Surrogate-model predictions for materials that may not exist.

When melt-quenched amorphous Si14.5Mg10.1Ta9.2Al6.4O35.9N23.9 is calculated with ML-DFT-r2SCAN (remark: a learned potential made the glass), the formation energy is -2.2 eV/atom. When CuAcSrO4 (Cmcm) is calculated with ML-DFT-r2SCAN (remark: without LO-TO splitting), the highest zone-center phonon frequency is 600 cm⁻¹. We ran ML-DFT-r2SCAN on Au2Sn23Ag14La10 (P2/m) and found that its plasma frequency is 2.8 eV. When Cd2SeTe(001) covered by CoAl is calculated with ML-r²SCAN with HSE06 band edges (remark: this method failed a lab check), the electron barrier is 0.0 eV. We ran ML-DD-RSH-CAM with spin-orbit coupling on Er3O4Cl (Cmcm) (remark: 4f levels left out) and found that its predicted band gap is 7.4 eV. We ran ML-DFT-r2SCAN on LiSmN2 (R-3m) and found that its electronic permittivity by r2SCAN is 7.3. We ran ML-r²SCAN with HSE06 band edges on a P(O) center in Na4GeO4 (P-1) (under the most favorable growth conditions for the defect) (remark: further charges may be stable) and found that its formation energy with Fermi level in mid gap is 2.8 eV. When SnHfSr5N4F4 (C2/c) is calculated with ML-DFT-r2SCAN, the static dielectric constant is 19. When amorphous Hf81Nb19 oxide is calculated with ML-r²SCAN+rVV10 (remark: a learned potential made the glass), the density is 8.5 g/cm³. When Nb3Ge on InAs(001) is calculated with ML-DFT-r2SCAN, the interface energy is 0.4 J/m². When the (11-28) surface of Sr3AsBO3 (P63/mmc) is calculated with ML-DFT-r2SCAN, the ionization potential is 2.9 eV. When the Ru3Zn3AsSi2(011) surface (Pnma) is calculated with ML-r²SCAN+rVV10, the work function is 4.6 eV. We ran ML-DFT-r2SCAN on AuK3Si4 (Pmmn) and found that its mean electron effective mass is 0.5 electron masses. When the Sc4Y2Si6O21(111) surface (C2) (from the bulk band edges) is calculated with ML-DFT-HSE06, the ionization potential is 8.2 eV. We ran ML-DFT-r2SCAN on ordered Al1.5Ga0.5Si (P212121) and found that its formation energy is 0.1 eV per atom. We ran ML-RPBE on the ZnPd8As2(123) surface (Immm) and found that its adsorption energy of S by RPBE is -1.0 eV.